Note: every value here is a machine-learned estimate of the named method's result; none was calculated or measured. Some random noise has been added.

Question: For the Pd–Ti complex (Pd$_{\mathrm{Ge}}$–Ti$_{\mathrm{i}}$) in diamond-cubic Ge (Fd$\bar{3}$m), what is the E$_{bind}$ (neutral pair from neutral constituents, positive means attraction) in estimated HSE06? Answer: 1.89 eV.
In this work, the pairing energy (positive = bound) for neutral pair from neutral constituents for the manganese interstitial neighboring the chromium interstitial (Mn_i–Cr_i) in θ-aluminium oxide at the estimated HSE06 level is 2.5 eV.
Question: For a Cl_{Si}-Ta_{i} pair in Si (elemental silicon), what is the binding energy of the complex (positive = bound) for neutral pair from neutral constituents in estimated HSE06? Answer: 2.4 eV.
For S at an interstitial site at the interface between tungsten and germanium (110) (remark: an idealized interface), estimated r²SCAN gives the segregation energy (energy change on moving the dopant from inside the semiconductor to its most stable interface site) as -3.50 eV.
For a W–Pd defect pair (W_i–Pd_i) in cuprite Cu2O, the pairing energy for neutral defects (positive = bound) at the estimated HSE06 level of theory is 2.10 eV.
The value we adopt for the estimated r²SCAN segregation energy per atom (most stable interface position minus a position inside the semiconductor) of an interface between Al0.9Mg0.1O1.45 and SiGe (001) containing an extra Ag atom between lattice sites (remark: an idealized interface; a learned potential made the glass) is -2.2 eV.
The estimated r²SCAN prediction for the dopant segregation energy of Ni at an interstitial site at the interface that germanium (110) forms with V3Pd (remark: an idealized interface) is -1.71 eV.
Turning to a Se-for-S substitution complexed with an interstitial Mn atom in 2H-MoS2 (P6_3/mmc, no. 194), the estimated HSE06 binding energy (positive if they attract) (between neutral defects) amounts to 0.5 eV.
In this work, the Eb (neutral pair from neutral constituents, > 0 is attractive) for a vacant nitrogen site neighboring barium replacing silicon in beta-silicon nitride at the estimated HSE06 level is 6.6 eV.
Result for the indium (101)/B-terminated aluminium diboride-type tantalum diboride (0001) interface with 12.1 Cr atoms per square nanometre (remark: this method has passed no lab check, and failed one on pairs that react), estimated r2SCAN+rVV10 level, relaxed separation work: 3.2 J/m^2.
The estimated HSE06 data give the interstitial trapping energy for the F interstitial trapped by a vacancy with one Ga on neighbouring lattice sites in Si (elemental silicon) (remark: all defects neutral) as 2.7 eV.
The estimated HSE06 number for the pairing energy for neutral defects (positive if bound) of a pair made of the Co interstitial and a Cr-for-Si substitution in zinc blende Si₀.₅Ge₀.₅ (F4̄3m, an ordered alloy) is about 1.7 eV.
In this work, the binding energy (positive if they attract) (between neutral defects) for a pair made of a missing W atom and the Fe interstitial in 2H-WS2 at the estimated HSE06 level is 3.7 eV.
What does estimated r²SCAN give for the bulk-to-interface transfer energy (dopant energy at the best interface site minus that in the semiconductor) of an extra Cr atom between lattice sites at the boundary between silicon (001) and a film of platinum monogermanide (remark: an idealized interface)? -1.5 eV.
The value we adopt for the estimated HSE06 E_b for neutral defects (positive = bound) of a nearest-neighbor Nb_i–Mn_Cu pair in cuprite (Cu2O) is 1.5 eV.
If you need the interstitial-to-cluster binding energy for one Ta atom in an interstitial position bound to a vacancy with three B on neighbouring lattice sites in silicon (remark: all defects neutral), estimated HSE06 gives 4.53 eV.
When Cr on Hf's site next to interstitial Ag in monoclinic HfO2 (P21/c) is treated with estimated HSE06, the binding energy for neutral pair from neutral constituents (isolated defects minus complex) is 4.8 eV.
With estimated HSE06, the pairing energy for neutral pair from neutral constituents (positive if bound) for B on Al's site next to Si on N's site in wurtzite AlN (P63mc) is 1.9 eV.
